Surrogate-model predictions

Formula & Space group & System & Theory & Remark & Result \\
\hline
zinc-blende GaAs & F-43m & Ga on As's site next to P on Ga's site & estimated HSE06 & shallow levels aren't counted & transition level ε(+1/0) measured from the VBM 0.11 eV \\
monoclinic InGaZnO4 & #10 & (Hf_In + La_Ga) complex, an ordered alloy & ML-predicted HSE06 & - & pairing energy (positive = bound) for Hf_In^• + La_Ga^× -> (Hf_In-La_Ga)^• 0.18 eV \\
monoclinic Ga2O3 & #12 & diffusion of interstitial lutetium, β-phase, triply positive & estimated HSE06 & - & migration barrier 1.27 eV \\
wurtzite GaN & - & (Fe_Ga + Na_Ga) complex & surrogate HSE06 & - & pairing energy (positive = bound) for Fe_Ga^× + Na_Ga′′ -> (Fe_Ga-Na_Ga)′′ 0.13 eV \\
diamond-cubic Ge & - & (Sb_Ge + Li_i) complex & ML-estimated HSE06 & shallow levels aren't counted & transition level ε(+2/0) measured from the VBM 0.64 eV \\
tetragonal SrTiO3 & #140 & (Mo_Ti + Zr_Ti) complex & ML-predicted HSE06 & shallow levels aren't counted & transition level ε(+2/+1) measured down from the CBM 0.75 eV \\
monoclinic HfO2 & #14 & (F_i + Ni_i) complex & estimated HSE06 & shallow levels aren't counted & transition level ε(+2/+1) measured from the VBM 1.23 eV \\
α-Al2O3 & R-3c & Fe on Al's site next to a vacancy of O & surrogate HSE06 & - & pairing energy (positive = bound) for Fe_Al′′ + V_O^× -> (Fe_Al-V_O)′′ 1.64 eV \\
beta-Si3N4 & - & (In_Si + Ta_Si) complex & ML-estimated HSE06 & - & pairing energy (positive = bound) for In_Si′ + Ta_Si^• -> (In_Si-Ta_Si)^× 0.64 eV \\
zinc-blende GaP & #216 & (C_P + Cd_Ga) complex & surrogate HSE06 & - & pairing energy (positive = bound) for C_P′ + Cd_Ga′ + h⁺ -> (C_P-Cd_Ga)′ 0 eV \\
baddeleyite (ZrO2) & - & (Ca_Zr + Mn_i) complex & ML-estimated HSE06 & shallow levels aren't counted & transition level ε(-2/-3) measured from the VBM 4.99 eV \\
rutile GeO2 & - & (Ta_Ge + Fe_i) complex & ML-HSE06 & shallow levels aren't counted & transition level ε(+3/+2) measured from the VBM 1.66 eV \\
4H-SiC & #186 & (Cu_Si + Re_C) complex & ML-estimated HSE06 & - & pairing energy (positive = bound) for Cu_Si′′ + Re_C^• -> (Cu_Si-Re_C)′ 3.16 eV \\
bixbyite In2O3 & Ia-3 & La on In's site next to Si on In's site & ML-HSE06 & - & pairing energy (positive = bound) for La_In^× + Si_In^• -> (La_In-Si_In)^• 0.39 eV \\
α-quartz SiO2 & #154 & (C_O + V_Si) complex & ML-predicted HSE06 & - & pairing energy (positive = bound) for C_O′ + V_Si′′ -> (C_O-V_Si)′′′ 3.58 eV \\
zinc-blende InP & - & (As_In + C_P) complex & ML-estimated HSE06 & - & pairing energy (positive = bound) for As_In^× + C_P′ -> (As_In-C_P)′ 0.28 eV \\
A-La2O3 & - & (Si_La + Si_La) complex & estimated HSE06 & - & pairing energy (positive = bound) for Si_La^• + Si_La^• -> (Si_La-Si_La)^•• 0.33 eV \\
2H-WSe2 & P63/mmc & Lu on W's site next to interstitial C & ML-HSE06 & - & pairing energy (positive = bound) for Lu_W′ + C_i^• -> (Lu_W-C_i)^× 1.82 eV \\
cubic BAs & #216 & diffusion of boron-site carbon via boron vacancies, zinc-blende, doubly negative & ML-predicted r2SCAN & - & migration barrier 3.43 eV \\
wurtzite AlN & #186 & (Te_N + Y_Al) complex & ML-HSE06 & shallow levels aren't counted & transition level ε(0/-1) measured down from the CBM 0.13 eV \\
zircon (ZrSiO4) & - & (Ta_Zr + Be_i) complex & ML-estimated HSE06 & - & pairing energy (positive = bound) for Ta_Zr^• + Be_i^•• -> (Ta_Zr-Be_i)^••• -0.66 eV \\
cubic diamond (C) & - & (Be_i + H_i) complex & ML-predicted HSE06 & - & pairing energy (positive = bound) for Be_i^• + H_i^× -> (Be_i-H_i)^• 1.36 eV \\
zinc-blende ZnS & - & (Fe_Zn + Sb_Zn) complex & ML-HSE06 & shallow levels aren't counted & transition level ε(+2/+1) measured down from the CBM 3.26 eV \\
diamond cubic Si & - & substitutional tellurium complexed with vanadium in an interstitial position & estimated HSE06 & shallow levels aren't counted & transition level ε(+2/+1) measured from the VBM 0.3 eV \\
CuAu-I ordered InGaAs2 & #115 & (Li_In + V_In) complex, an ordered alloy & ML-estimated HSE06 & shallow levels aren't counted & transition level ε(-1/-2) measured from the VBM 0.47 eV \\
monoclinic HfZrO4 & #7 & (Co_i + O_i) complex, an ordered alloy & ML-estimated HSE06 & shallow levels aren't counted & transition level ε(-1/-2) measured from the VBM 4.46 eV \\
rhombohedral perovskite LaAlO3 & - & (W_Al + W_La) complex & surrogate HSE06 & - & pairing energy (positive = bound) for W_Al^••• + W_La^•• -> (W_Al-W_La)^••••• -0.41 eV \\
zinc-blende SiGe & - & (Mg_Ge + H_i) complex, an ordered alloy & ML-predicted HSE06 & - & pairing energy (positive = bound) for Mg_Ge′′ + H_i^• -> (Mg_Ge-H_i)′ 1.35 eV \\
MgO & Fm-3m & K on Mg's site next to interstitial H & ML-predicted HSE06 & - & pairing energy (positive = bound) for K_Mg′ + H_i^• -> (K_Mg-H_i)^× 0.99 eV \\
hexagonal MoS2 & #194 & diffusion of interstitial antimony, bulk 2H, singly negative & ML-r2SCAN & - & migration barrier 0.92 eV \\
rutile (TiO2) & - & (Mg_Ti + Nb_Ti) complex & ML-predicted HSE06 & shallow levels aren't counted & transition level ε(+1/-1) measured from the VBM 0.41 eV \\
B3 AlAs & - & (Cd_Al + Ti_Al) complex & estimated HSE06 & - & pairing energy (positive = bound) for Fermi level at the conduction band minimum -0.08 eV \\